Estimates for ideal, clean interfaces

According to ML-predicted r²SCAN+rVV10, Zr(0001) bonded to C40-type VSi2(0001) (remark: this method has passed no lab check, and failed one on pairs that react) has a W_sep of 4.04 J/m2.

According to ML-predicted r²SCAN+rVV10, hexagonal GaN(10-10) with an Ir(111) overlayer (remark: this method failed a lab check: work of separation) has a W_sep of 2.58 J/m2.

At the ML-predicted r²SCAN+rVV10 level, Pm-3m Ni3Si(110) on C2/m TaSb2(10-1) shows a W_sep of 2.55 J/m2.

According to ML-predicted r²SCAN+rVV10, ZnGa2Te4(100) with a Ba2ZnN2(001) overlayer has a W_sep of 0.61 J/m2.

According to ML-predicted r²SCAN+rVV10, Cu3TaSe4(100) with a LaS(100) overlayer (remark: this method failed a lab check: work of separation) has a W_sep of 1.25 J/m2.

At the ML-predicted r²SCAN+rVV10 level, Pb2OClF(010) with an IrP3(100) overlayer shows a W_sep of 0.47 J/m2.

At the ML-predicted r²SCAN+rVV10 level, V2C(010) with an Al(111) overlayer shows a W_sep of 3.51 J/m2.

At the ML-predicted r²SCAN+rVV10 level, BaHI(001) with an ε-GaSe(0001) overlayer shows a W_sep of 0.17 J/m2.